Estimated by a model fitted to DFT

At the ML-predicted HSE06 level, the (Ge_{Zr}–P_{O}) defect complex in monoclinic ZrO2 (No. 14) shows a complex binding energy (Ge_{Zr}[0] + P_{O}[3+] ⇌ (Ge_{Zr}-P_{O})[3+], positive = bound) of 2.58 eV.